Estimates from a network trained on simulations.

We ran ML-r2SCAN with HSE06's shift on a-Ag0.46Se0.54 (remark: a learned potential made the glass; this method failed a lab check) and found that its estimated optical band gap (Tauc) is 0.87 eV.
When a-Hf0.46Nb0.35Al0.19O2.08 is calculated with ML-r2SCAN with HSE06's shift (remark: a learned potential made the glass; this method failed a lab check), the estimated optical band gap (Tauc) is 4.36 eV.
We ran ML-r2SCAN with HSE06's shift on a-Sb0.29Te0.71 (remark: a learned potential made the glass; this method failed a lab check) and found that its estimated optical band gap (Tauc) is 0.55 eV.
We ran ML-r2SCAN with HSE06's shift on a-Si0.74Na0.15Al0.11O1.72 (remark: a learned potential made the glass; this method failed a lab check) and found that its estimated optical band gap (Tauc) is 6.82 eV.
We ran ML-r2SCAN with HSE06's shift on a-Nb0.89La0.11O2.39 (remark: a learned potential made the glass; this method failed a lab check) and found that its estimated optical band gap (Tauc) is 4.21 eV.
We ran ML-r2SCAN with HSE06's shift on a-Zr0.33Ba0.29Y0.21Si0.17O1.605 (remark: a learned potential made the glass; this method failed a lab check) and found that its estimated optical band gap (Tauc) is 5.38 eV.
When melt-quenched amorphous Sn21.2Zn13.9In3.5O61.5 is calculated with ML-r2SCAN with HSE06's shift (remark: a learned potential made the glass; this method failed a lab check), the estimated optical band gap (Tauc) is 2.14 eV.
When a-As0.06Sb0.26Se0.4S0.28 is calculated with ML-r2SCAN with HSE06's shift (remark: a learned potential made the glass; this method failed a lab check), the estimated optical band gap (Tauc) is 1.43 eV.
We ran ML-r2SCAN with HSE06's shift on a-Ga0.43Ge0.16Sb0.41 (remark: a learned potential made the glass; this method failed a lab check) and found that its estimated optical band gap (Tauc) is 0.41 eV.
We ran ML-r2SCAN with HSE06's shift on amorphous Si56Ba17Y13Mg14 oxynitride with 18% N (remark: a learned potential made the glass; this method failed a lab check) and found that its estimated optical band gap (Tauc) is 5.17 eV.
We ran ML-r2SCAN with HSE06's shift on a-SiBOxNy (Si:B = 71:29, O:N = 74:26) (remark: a learned potential made the glass; this method failed a lab check) and found that its estimated optical band gap (Tauc) is 5.60 eV.
When a-Ga0.66Ge0.21Ti0.13O1.67 is calculated with ML-r2SCAN with HSE06's shift (remark: a learned potential made the glass; this method failed a lab check), the estimated optical band gap (Tauc) is 4.10 eV.
When a-Ti0.43Al0.38Zr0.19O1.81 is calculated with ML-r2SCAN with HSE06's shift (remark: a learned potential made the glass; this method failed a lab check), the estimated optical band gap (Tauc) is 4.25 eV.
When amorphous Sc8Sb7S53Te32 is calculated with ML-r2SCAN with HSE06's shift (remark: a learned potential made the glass; this method failed a lab check), the estimated optical band gap (Tauc) is 0.90 eV.
When a-Si0.67B0.27Mg0.06O1.805 is calculated with ML-r2SCAN with HSE06's shift (remark: a learned potential made the glass; this method failed a lab check), the estimated optical band gap (Tauc) is 7.71 eV.
We ran ML-r2SCAN with HSE06's shift on a-CaLaOxNy (Ca:La = 73:27, O:N = 50:50) (remark: a learned potential made the glass; this method failed a lab check) and found that its estimated optical band gap (Tauc) is 2.48 eV.